ML estimates.

When a Be1 Co1 Si1(010) slab (space group Cmcm) is calculated with an ML model of the study of adsorption in HSE06+D4 (starting from r²SCAN's structures), the OH adsorption energy (HSE06+D4) is -1.00 eV.
We ran ML-r²SCAN on the (110) surface of Sr4Bi3 (space group I-43d) and found that its r²SCAN adsorption energy of H is -0.03 eV.
When the (110) surface of Mn18Be8AlSi27 (space group P4mm) is calculated with ML-RPBE, the chlorine adsorption energy calculated with the RPBE functional is -1.20 eV.
We ran ML-RPBE on a Pd1 Rh7 Te1 Zn6(10$\bar{1}$3) slab (space group P3m1) and found that its hydrogen adsorption energy calculated with the RPBE functional is -0.44 eV.
We ran ML-RPBE on an Al2 Cu1 Pt2 S1 Th1(321) slab (space group I4/mcm) and found that its oxygen adsorption energy calculated with the RPBE functional is -1.72 eV.
When the (111) surface of Ni3IrSi8 (space group Pm-3m) is calculated with an ML model of the study of adsorption in HSE06+D4 (starting from r²SCAN's structures), the OH adsorption energy (HSE06+D4) is -0.66 eV.
We ran ML-RPBE on the (11-1) surface of Ca3Zn2O5 (space group Cm) and found that its hydrogen adsorption energy calculated with the RPBE functional is 0.29 eV.
We ran an ML model of the study of adsorption in HSE06 (starting from r²SCAN+rVV10's structures) on a Bi2 Ca1 S4(11$\bar{2}$0) slab (space group R$\bar{3}$m) and found that its E$_{ad}$ of S using HSE06 is 0.10 eV.
When the (0001) surface of Fe7Pt2 (space group P-3m1) is calculated with ML-RPBE, the oxygen adsorption energy calculated with the RPBE functional is 0.35 eV.
We ran ML-RPBE on a Fe3 Mn1 Sc4(104) slab (space group P4/mmm) and found that its hydrogen adsorption energy calculated with the RPBE functional is -0.81 eV.
When a Cu4 Nb1(112) slab (space group Immm) is calculated with an ML model of the study of adsorption in HSE06 (starting from r²SCAN's structures), the E$_{ads}$ of CO (HSE06) is -1.78 eV.
We ran ML-RPBE on a La6 N5 Sb1 Sc1(10$\bar{1}$7) slab (space group R$\bar{3}$) and found that its chlorine adsorption energy calculated with the RPBE functional is -2.89 eV.
We ran an ML model of the study of adsorption in HSE06 (starting from r²SCAN's structures) on a bismuth sulphide(010) slab (space group Fddd) and found that its E$_{ad}$ of O using HSE06 is 1.93 eV.
When a Np1 Zn2(10$\bar{1}$0) slab (space group P6/mmm) is calculated with ML-RPBE, the ΔE$_{ads}$(OH) at the RPBE level is -1.12 eV.
When a Fe1 Ga2 Pt5(011) slab (space group Cmmm) is calculated with ML-r²SCAN, the r²SCAN adsorption energy of F is -0.70 eV.
We ran ML-RPBE on a Co1 Ge2 Sr1(131) slab (space group Cmcm) and found that its ΔE$_{ads}$(OOH) at the RPBE level is 2.43 eV.
We ran an ML model of the study of adsorption in HSE06 (starting from r²SCAN's structures) on the (001) surface of Y3Pd3Ni8 (space group Immm) and found that its E$_{ad}$ of F using HSE06 is -2.02 eV.
We ran ML-RPBE on a Fe5 Si3(10$\bar{1}$2) slab (space group P6$_3$/mcm) and found that its ΔE$_{ads}$(CH$_3$) at the RPBE level is 0.52 eV.
When the (011) surface of MoNiSe2 (space group Pmn21) is calculated with ML-RPBE, the hydrogen adsorption energy calculated with the RPBE functional is -0.08 eV.
When a Rh4 Ti1 Zr3(11$\bar{2}$3) slab (space group R3) is calculated with ML-RPBE, the sulfur adsorption energy calculated with the RPBE functional is -2.74 eV.
When the (100) surface of NaPt4Si4 (space group I422) is calculated with ML-RPBE, the ΔE$_{ads}$(CH$_3$) at the RPBE level is 0.16 eV.
We ran an ML model of the study of adsorption in HSE06+D4 (starting from r²SCAN's structures) on the (001) surface of Mg3BeS4 (space group I-42m) and found that its HSE06-D4 E$_{ad}$ of H is 1.66 eV.
When a Co1 Sn3(150) slab (space group Cmce) is calculated with ML-RPBE, the ΔE$_{ads}$(OH) at the RPBE level is 0.12 eV.
When a Co1 Ge2 Mg1(010) slab (space group Cmcm) is calculated with an ML model of the study of adsorption in HSE06 (starting from r²SCAN's structures), the E$_{ad}$ of H using HSE06 is -0.08 eV.
We ran an ML model of the study of adsorption in HSE06+D4 (starting from r²SCAN's structures) on a Fe1 Ga2 Si1(110) slab (space group Fm$\bar{3}$m) and found that its HSE06-D4 E$_{ad}$ of H is -0.24 eV.
We ran an ML model of the study of adsorption in HSE06 (starting from r²SCAN's structures) on a Ca2 Mg1 Si1(10$\bar{1}$) slab (space group P2$_1$/m) and found that its E$_{ads}$ of CO (HSE06) is -1.25 eV.
We ran an ML model of the study of adsorption in HSE06 (starting from r²SCAN+rVV10's structures) on a Rh4 Sn2 Sr1(100) slab (space group P4$_2$/mnm) and found that its E$_{ads}$ of CO (HSE06) is -2.42 eV.
When a Co4 O5 Zn1(010) slab (space group Cmc2$_1$) is calculated with an ML model of the study of adsorption in HSE06 (starting from r²SCAN's structures), the E$_{ad}$ of H using HSE06 is 0.09 eV.
We ran ML-RPBE on a Mg1 Rh1 Sn4(001) slab (space group I4/mcm) and found that its ΔE$_{ads}$(COOH) at the RPBE level is -0.37 eV.
When a Cr3 S2(01$\bar{1}$5) slab (space group R$\bar{3}$m) is calculated with ML-RPBE, the nitrogen adsorption energy calculated with the RPBE functional is -0.27 eV.
We ran ML-r²SCAN on an elemental sulfur(111) slab (space group Fm$\bar{3}$m) and found that its r²SCAN adsorption energy of H is 0.31 eV.
When an O2 Pd1 Ru1(11$\bar{2}$2) slab (space group P6$_3$/mmc) is calculated with ML-RPBE, the oxygen adsorption energy calculated with the RPBE functional is 0.86 eV.